Rough figures, taken from calculations and perturbed at random.

The approximate HSE result for the E(solute at interface) − E(solute in bulk In0.5Ga0.5As) of Sc in place of Al, Ga or In at the interface of In0.5Al0.5As on In0.5Ga0.5As(001) (1.44×10¹⁴ per cm²) is -0.05 eV.
Approximate HSE predicts the E(solute at interface) − E(solute in bulk GaAs) for Si incorporated on Al or Ga sites at the Al0.25Ga0.75As/GaAs(001) heterojunction interface (impurity sheet density 1.56×10¹⁴ cm⁻²) to be about 0.05 eV.
For Bi in place of Ge at the interface of GaAs on Ge(001) (1.55×10¹⁴ per cm²), the interface segregation energy E_seg with respect to bulk Ge at the approximate r²SCAN level of theory is about -0.12 eV.
The E(solute at interface) − E(solute in bulk Si0.5Ge0.5) that approximate HSE assigns to a substitutional Tl impurity (Ge or Si site) at the Si0.5Ge0.5-on-Si(001) interface (impurity sheet density 1.69×10¹⁴ cm⁻²) (remark: the alloy is an ordered stand-in) is about 0.06 eV.
The approximate HSE data give the E(solute at interface) − E(solute in bulk InP) for Se incorporated on As or P sites at the In0.5Ga0.5As/InP(001) heterojunction interface (impurity sheet density 1.43×10¹⁴ cm⁻²) as about -0.02 eV.
Entry for the Ge/Si(111) heterojunction with H incorporated interstitially at the interface (impurity sheet density 1.95×10¹⁴ cm⁻²): approximate HSE interface segregation energy E_seg with respect to bulk Ge = about -0.05 eV.
The approximate r²SCAN prediction for the E(solute at interface) − E(solute in bulk In0.5Al0.5As) of Mg incorporated on Al or In sites at the In0.5Al0.5As/InP(001) heterojunction interface (impurity sheet density 0.72×10¹⁴ cm⁻²) is about 0.10 eV.
Checked the approximate r²SCAN E(solute at interface) − E(solute in bulk AlAs) for Si in place of Al or Ga at the interface of AlAs on GaAs(001) (1.56×10¹⁴ per cm²) and got -0.03 eV.
Modelling Ge on (001)-oriented Si0.25Ge0.75 with Se occupying Ge or Si lattice sites at the interface (impurity sheet density 1.59×10¹⁴ cm⁻²) (remark: the alloy is an ordered stand-in) with approximate r²SCAN, one finds that the interface segregation energy E_seg with respect to bulk Ge is -0.1 eV.
Turning to Ge on (001) Si with Ga substitution for either Ge or Si at the interface (impurity sheet density 0.84×10¹⁴ cm⁻²), the approximate r²SCAN interface segregation energy E_seg with respect to bulk Si amounts to -0.47 eV.
System: P in place of Ge or Si at the interface of Si0.5Ge0.5 on Si(110) (1.19×10¹⁴ per cm²) (remark: the alloy is an ordered stand-in); functional: approximate r²SCAN; E(solute at interface) − E(solute in bulk Si0.5Ge0.5): 0.07 eV.
The approximate r²SCAN value of the E(solute at interface) − E(solute in bulk In0.25Ga0.75N) for S in place of N at the interface of In0.25Ga0.75N on GaN(0001) (2.85×10¹⁴ per cm²) is -0.13 eV.
